Estimates from a network trained on simulations for materials that may not exist (not simulated directly)

Crystal  Symmetry  Method  Remark  Result
GaAsSb (31.25% Sb)–InGaAs (6.25% In) heterointerface, coherently strained to (001)-oriented GaAs  -  ML-HSE06 + SOC  this method failed a lab check  valence band offset ΔE$_{v}$ (positive if lower in In$_{0.0625}$Ga$_{0.9375}$As) 0.45 eV
amorphous Lu-Al-O-N (cation ratio Lu:Al = 68:32, N/(N+O) = 0.62)  -  ML-r2SCAN with HSE06's shift  a learned potential made the glass; this method failed a lab check  predicted optical band gap (Tauc) 3.27 eV
trigonal Mo$_{7}$S$_{20}$  #143  ML-r2SCAN+rVV10  -  ΔE$_{f}$ -0.71 eV per atom
orthorhombic Li$_{4}$CoFe$_{3}$O$_{8}$  #51  ML-r2SCAN meta-GGA  -  predicted energy gap 0.99 eV
rhombohedral Mg$_{3}$FeTe$_{6}$  #148  ML-r2SCAN meta-GGA  -  predicted energy gap 0.00 eV
V3Ir on CdS(0001)  -  ML-r2SCAN with HSE06 band edges  this method failed a lab check  E$_{c}$ − E$_{F}$ at the interface -0.20 eV
tetragonal Ba$_{2}$YTi$_{5}$V$_{2}$Cu$_{2}$  #123  ML-r2SCAN meta-GGA  -  Drude plasma energy ħΩ_p 2.28 eV
orthorhombic PH$_{4}$ZrGeF$_{7}$  #53  ML-r2SCAN meta-GGA  -  electron band mass 10.8 m_e